These calculated values have been blurred a little, so none is exact

The Ga_Al-V_Al pair in α-Al2O3 was studied in approximate HSE06 (remark: Ga_Al–v_Al(+2) can rearrange into a lower defect; Ga_Al–v_Al(+1) can rearrange into a lower defect; Ga_Al–v_Al can rearrange into a lower defect), where its +2/+1 level relative to the VBM equals -0.18 eV.
S on the O site in monoclinic HfO2 in P21/c was studied in approximate HSE06, where its transition level for 0/-1 relative to the VBM equals 6.11 eV.